Estimated by a model fitted to DFT

zinc-blende ZnSe, complex of As at a Se site and substitutional In on the Zn sublattice by ML-HSE06 → binding energy associated with As_Se(0) + In_Zn(+1) → As_Se–In_Zn(+1) 0.27 eV